Machine-learning estimates, not calculations

{"compound": "lanthanum oxide (La2O3)", "space_group": "P-3m1, no. 164", "system": "interstitial vanadium diffusion, hexagonal, charge state +1", "method": "surrogate r2SCAN meta-GGA", "migration barrier [eV]": 1.29}
{"compound": "diamond cubic Si", "space_group": "Fd-3m", "system": "Cl_i interstitial next to an extra, interstitial Cr atom", "method": "ML-HSE06", "remark": "shallow levels aren't counted", "ε(+1/0) − E_V [eV]": 0.99}
{"compound": "α-Al2O3", "space_group": "R-3c", "system": "Ga on the Al site paired with substitutional La on the Al sublattice", "method": "ML-HSE06", "binding energy, neutral complex from neutral partners [eV]": 0.1}
{"compound": "monoclinic ZrO2", "system": "nearest-neighbour pair of the Ni_i defect and the Li_i defect", "method": "surrogate HSE06", "fixed-charge binding energy (q = +4) [eV]": -0.43}
{"compound": "bixbyite In2O3", "system": "In vacancy beside substitutional Sc on the In sublattice", "method": "ML-HSE06", "pair binding energy (Sc_In(0) + v_In(+1) → Sc_In–v_In(+1)) [eV]": 0.47}
{"compound": "BN", "space_group": "F-43m", "system": "Ni atom occupying a B site paired with substitutional Ti on the B sublattice", "method": "estimated HSE06", "remark": "shallow levels aren't counted", "-1/-2 thermodynamic level below the CBM [eV]": 1.2}
{"compound": "monoclinic HfO2", "system": "nearest-neighbour pair of F at a site normally held by O and a single Cu interstitial", "method": "ML-predicted HSE06", "defect-pair binding energy for F_O(+1) + Cu_i(-1) → F_O–Cu_i(0) [eV]": 0.63}
{"compound": "InP", "system": "substitutional C on the P sublattice diffusing with a P vacancy with charge 0, zinc-blende", "method": "ML-r2SCAN", "activation energy for migration [eV]": 2.22}
{"compound": "beta-Ga2O3", "space_group": "C2/m", "system": "Sc-on-Ga substitution and Ta on the Ga sublattice on neighbouring sites", "method": "estimated HSE06", "binding energy (positive if they attract) (Fermi level at mid-gap) [eV]": 0.12}
{"compound": "zinc-blende SiC", "system": "Be_C substitution paired with Sc substituting for C", "method": "ML-HSE06", "binding energy (positive if they attract) (Be_C(0) + Sc_C(+1) → Be_C–Sc_C(+1)) [eV]": 2.25}
{"compound": "2H-AlN", "system": "substitutional P on the Al site in the first coordination shell of Sn at a site normally held by Al", "method": "estimated HSE06", "binding energy (positive if they attract) (between neutral defects) [eV]": 1.02}
{"compound": "zircon-type HfSiO4", "system": "vacancy left by a missing Hf atom next to one Te atom in place of a host O atom", "method": "surrogate HSE06", "remark": "shallow levels aren't counted", "ε(+3/+2) − E_V [eV]": 0.54}
{"compound": "germanium", "system": "one P atom in place of a host Ge atom and substitutional O on the Ge site on neighbouring sites", "method": "ML-estimated HSE06", "binding energy in the neutral charge state [eV]": 1.32}
{"compound": "cubic diamond (C)", "system": "interstitial Ni next to interstitial O", "method": "ML-HSE06", "remark": "shallow levels aren't counted", "thermodynamic 0/-1 level above the valence band [eV]": 3.93}
{"compound": "ZrSiO4", "space_group": "I41/amd", "system": "Cu_Si substitutional defect as a nearest neighbour of an interstitial H atom", "method": "ML-HSE06", "remark": "shallow levels aren't counted", "ε(-1/-2) referenced to the valence band edge [eV]": 3.28}
{"compound": "zinc-blende GaSb", "space_group": "F-43m", "system": "complex of C replacing a Ga atom and Se on the Sb site", "method": "ML-HSE06", "neutral-state association energy [eV]": 0.91}